Estimated by a model fitted to DFT

[surrogate r2SCAN+rVV10] monoclinic NbTe2(10-1)/rhombohedral BaSnF6(01-12) interface (remark: this method failed a lab check: work of separation): interfacial work of separation = 0.3 J m⁻²
[surrogate r2SCAN+rVV10] antiperovskite Ti3AlN(100)/rhombohedral B13C2(01-15) interface: interfacial work of separation = 3.8 J m⁻²
[surrogate r2SCAN+rVV10] rhombohedral B13C2(0001)/hexagonal AlN(11-20) interface (remark: this method failed a lab check: work of separation): interfacial work of separation = 3.4 J m⁻²
[surrogate r2SCAN+rVV10] hexagonal Ru(0001)/rhombohedral KHoS2(10-14) interface (remark: this method failed a lab check: work of separation): interfacial work of separation = 1.7 J m⁻²
[surrogate r2SCAN+rVV10] orthorhombic HfSi2(010)/cubic ZnSe(100) interface (remark: this method failed a lab check: work of separation): interfacial work of separation = 1.7 J m⁻²
[surrogate r2SCAN+rVV10] C15 ZrW2(111)/hexagonal BN(0001) interface (remark: this method failed a lab check: work of separation): interfacial work of separation = 0.8 J m⁻²
[surrogate r2SCAN+rVV10] L12 ThRh3(100)/CsCl-type PrHg(110) interface: interfacial work of separation = 3.7 J m⁻²
[surrogate r2SCAN+rVV10] Fd-3m NdPt2(100) on Pm-3m TiRu(100): interfacial work of separation = 4.1 J m⁻²
[surrogate r2SCAN+rVV10] perovskite CaSnO3(010)/tetragonal Cu2ZnSnSe4(100) interface: interfacial work of separation = 0.6 J m⁻²
[surrogate r2SCAN+rVV10] P6422 TaSi2(10-10) on I41/amd WB(001): interfacial work of separation = 3.5 J m⁻²
[surrogate r2SCAN+rVV10] tetragonal Nb4O5(100)/cubic Ar(100) interface (remark: this method failed a lab check: work of separation): interfacial work of separation = 0.3 J m⁻²
[surrogate r2SCAN+rVV10] γ-AgI(110)/δ-UO3(110) interface: interfacial work of separation = 0.3 J m⁻²
[surrogate r2SCAN+rVV10] P6222 TaGe2(0001) on F-43m CdSe(111)A (remark: this method failed a lab check: work of separation): interfacial work of separation = 1 J m⁻²
[surrogate r2SCAN+rVV10] cubic RhSi(110)/tetragonal CdSnP2(110) interface (remark: this method failed a lab check: work of separation): interfacial work of separation = 1.6 J m⁻²
[surrogate r2SCAN+rVV10] cubic ZrMo2(110)/cubic YN(100) interface (remark: this method failed a lab check: work of separation): interfacial work of separation = 2.2 J m⁻²
[surrogate r2SCAN+rVV10] P6/mmm ZrB2(0001) on P63mc CdSe(0001)A (remark: this method failed a lab check: work of separation): interfacial work of separation = 2.9 J m⁻²